Machine-learning estimates, not calculations

* CdTe (F-43m), interstitial Co atoms in charge state +3, zinc-blende: ML-estimated r2SCAN diffusion barrier 0.81 eV
* InGaZnO4 (P2/m), single W atom replacing In as a nearest neighbour of one W atom in place of a host In atom, an ordered alloy: ML-HSE06 (remark: shallow levels aren't counted) energy of the +3/+2 transition above the valence band top 2.42 eV
* SiC, substitutional In on the C sublattice diffusing with a C vacancy [0], 3C: estimated HSE06 migration barrier 5.75 eV
* monoclinic ZrO2 (P21/c), phosphorus substituting for oxygen next to a V_O vacancy: estimated HSE06 (remark: shallow levels aren't counted) +7/+5 level, VBM-referenced 1.78 eV
* monoclinic HfO2, In on Hf's site next to interstitial O: estimated HSE06 (remark: shallow levels aren't counted) thermodynamic charge transition level (+2/+1) from the valence band 0.34 eV
* Al2O3 (R-3c), Fe_Al–V_Al complex in the -2 charge state, corundum: ML-predicted r2SCAN migration barrier 2.52 eV
* rutile TiO2 (P42/mnm), Ca on Ti's site next to interstitial Be: estimated HSE06 neutral binding energy 5.7 eV
* wurtzite ZnO (P63mc), complex of a Mg_Zn substitution and N on the O site: ML-estimated HSE06 (remark: shallow levels aren't counted) energy of the +3/0 transition below the conduction band bottom 2.08 eV
* bixbyite In2O3, complex of Ga on the In site and Te at an O site: estimated HSE06 (remark: shallow levels aren't counted) +4/+2 level relative to the VBM 0.89 eV